{"compound": "YGa2 on InP(001)", "method": "ML-r2SCAN with HSE06 band edges", "remark": "this method failed a lab check", "ΦBn [eV]": 0.15}
{"compound": "Cl2F2KSc", "space_group": "P4/mmm", "system": "(001)-oriented surface", "method": "ML-r2SCAN+rVV10", "valence band maximum below the vacuum level [eV]": 7.04}
{"compound": "BeCl4Li2", "space_group": "Pmn21", "system": "(011)-oriented surface", "method": "ML-r²SCAN", "valence band maximum below the vacuum level [eV]": 7.89}
{"compound": "Bi", "space_group": "R-3m", "system": "dilute W solute", "method": "ML-r2SCAN+rVV10", "heat of solution with respect to the pure elemental solute [eV]": 3.96}
{"compound": "Se3Tl2V", "space_group": "C2/m", "system": "(11-1)-oriented surface", "method": "ML-r2SCAN+rVV10", "valence band maximum below the vacuum level [eV]": 4.63}
{"compound": "YCu2 on Si(111)", "method": "ML-r2SCAN with HSE06 band edges", "remark": "this method failed a lab check", "ΦBn [eV]": 0.30}
{"compound": "CoFe12P6Rb2", "space_group": "P21/m", "method": "ML-r²SCAN", "predicted E_gap [eV]": 0.00}
{"compound": "CdMgTe2", "space_group": "R3m", "method": "ML-HSE06", "predicted E_gap [eV]": 2.23}